Estimates, from a fitted model

Each compound, then its ML-estimated Debye θ [K]
rhombohedral RbTaCl₆ (R-3), 130
CeAuAs₂, 230
Sr2.96Ba0.04NiRhO6, 350
IS₂, 140
monoclinic Ca₂Na₃PO₆ (C2/m), 500
BaSc₂P₂, 350
Al₂Te₀.₇Se₂.₃, 240
FeNi₂Te₁.₈S₀.₂, 220
BaPt₂B₂C, 330
TiZnFe₂Sb₂, 320
TbFeSb, 260
cubic Co₀.₉₅Ni₀.₀₅S₀.₈₉ (Fm-3m), 430
Mn₂Ge, 360
Ag₂Ge, 220
K₀.₉₅Ba₀.₀₅SbO₃, 380
Ti₂SiPb, 320